Surrogate-model predictions

{"formula": "theta-Al2O3", "sg": "C2/m", "case": "Br on O's site next to S on O's site", "xc": "estimated HSE", "remark": "shallow levels aren't counted", "(+/-) level relative to the valence band maximum [eV]": 6.03}
{"formula": "zinc-blende ZnS", "sg": "F-43m", "case": "titanium replacing zinc paired with a zinc-on-sulfur antisite defect", "xc": "ML-predicted HSE", "remark": "shallow levels aren't counted", "(-/2-) level relative to the valence band maximum [eV]": 3.33}
{"formula": "2H-moly disulfide", "case": "titanium replacing molybdenum paired with yttrium replacing molybdenum", "xc": "ML-estimated HSE", "complex binding energy for Ti_Mo (q = -2) + Y_Mo (q = -1) ⇌ (Ti_Mo-Y_Mo) (q = -3) (isolated defects minus complex) [eV]": -0.64}
{"formula": "α-quartz silicon(IV) oxide", "sg": "P3221", "case": "interstitial chromium atom paired with an interstitial hydrogen atom", "xc": "estimated HSE", "remark": "shallow levels aren't counted", "(3+/2+) level relative to the valence band maximum [eV]": 1.55}